Neural-network predictions for possibly hypothetical materials (not simulated directly).

According to ML-r2SCAN+rVV10, VTa2S6 [C2/m] has a width of the energy range where the principal components of Re ε differ in sign of 0.124 eV.
At the ML-r²SCAN level, Y$_{3}$ZrAl$_{8}$ intermetallic [P3m1, trigonal] shows a width of the energy range where the principal components of Re ε differ in sign of 0.000 eV.